# Learned estimates of DFT results for possibly hypothetical materials (not simulated directly)

We ran ML-HSE06 + spin-orbit coupling on InxGa1−xAs (x = 0.125)/Al0.5Ga0.5As0.75P0.25 grown on GaAs0.375P0.625(001) (remark: this method failed a lab check) and found that its conduction-band edge of Al0.5Ga0.5As0.75P0.25 above that of In0.125Ga0.875As is 0.13 eV. When monolayer α-In2Se3 (octahedral In down) on an Au(111) electrode is calculated with ML-r²SCAN+rVV10 with HSE06 band edges (remark: this method failed a lab check), the electron Schottky barrier is -0.43 eV. We ran ML-DFT (r2SCAN) on Rb3(NCl3)4Cl3 [I-43d] and found that its effective mass (holes) is 6.2 m₀. We ran ML-DFT (r2SCAN) on Sn3Ag2Co15La6Ba4 [No. 166] and found that its plasma frequency ωp is 1.75 eV. We ran ML-r²SCAN+rVV10 on MgCa2RaSi2O8 [No. 147] and found that its bulk modulus K is 117 GPa. When a (001) slab of VIn4Ni14LaN4 [No. 11] is calculated with an ML model of the study of adsorption in HSE06 (starting from r²SCAN's structures), the O adsorption energy (HSE06) is 0.15 eV. We ran ML-r²SCAN+rVV10 on Hf(0001) on LiF(001) (rock salt structure) (remark: this method failed a lab check) and found that its W_sep is 0.41 J m-2. When Nd4NbSb3 [I4/mmm] is calculated with ML-DFT (r2SCAN) (remark: 4f levels left out), the predicted energy band gap is 0.00 eV. When Mn2Ge3Si [No. 51] is calculated with ML-DFT (PBEsol), the bulk resistivity at room temperature is 39.4 μΩ·cm. When a (001) slab of Re6Ni4O19 [No. 139] is calculated with ML-r²SCAN+rVV10, the surface energy per unit area is 1.27 J m-2. We ran ML-DFT (r2SCAN) on a (110) slab of Co2Zr2Si [No. 140] and found that its electron work function is 3.73 eV. When amorphous Si86Ta11Mg3 oxynitride with 20% N is calculated with an ML model of a learned potential, the ρ is 3.06 g/cm3. We ran ML-DFT (r2SCAN) on YCu2InO4 [P-3m1] and found that its effective mass of electrons is 0.51 m₀. We ran ML-hybrid DFT (HSE06) on a native O interstitial (O(i)) in La2C2O7 [No. 12] (remark: further charges may be stable) and found that its E(+/0) - E_VBM is 0.72 eV. We ran ML-r²SCAN with HSE06 band edges on As substituting for S (As(S)) in BiAgSCl2 [No. 63] (remark: further charges may be stable) and found that its E(0/-) - E_VBM is 0.55 eV. We ran ML-r²SCAN+rVV10 on amorphous (SnO2)0.411(ZnO)0.292(HfO2)0.216(In2O3)0.081 (remark: a learned potential made the glass) and found that its ρ is 7.09 g/cm3. When KNbO3/Sr0.5Ca0.5Zr0.5Ti0.5O3 grown on K0.5Na0.5TaO3(001) is calculated with an ML model of a dielectric-dependent hybrid + spin-orbit coupling (remark: this method failed a lab check), the conduction-band edge of Sr0.5Ca0.5Zr0.5Ti0.5O3 above that of KNbO3 is 1.52 eV. We ran ML-DFT (r2SCAN) on amorphous Fe18P35Ni35Si12 (remark: a learned potential made the glass) and found that its formation energy is -0.26 eV per atom. We ran ML-DFT (r2SCAN) on Y5C2Br9 [No. 2] and found that its shear elastic modulus is 14.2 GPa. We ran ML-r²SCAN with HSE06 band edges on PdBi2 on InAs(001) (remark: this method failed a lab check) and found that its electron Schottky barrier is -0.34 eV. When a (110) slab of Ga10In4As11P3 [No. 9] (from the bulk band edges) is calculated with ML-hybrid DFT (HSE06), the IP is 5.23 eV. When SnZn3S6 [No. 146] is calculated with ML-DFT (r2SCAN) (remark: without LO-TO splitting), the highest Γ-point phonon frequency is 365 cm^-1. When Fe2Se2O9 [No. 15] is calculated with ML-hybrid DFT (HSE06), the predicted energy band gap is 3.91 eV. We ran ML-DFT (r2SCAN) on LiAlSeO [Pna21] and found that its electronic contribution to the dielectric constant from r2SCAN is 3.72.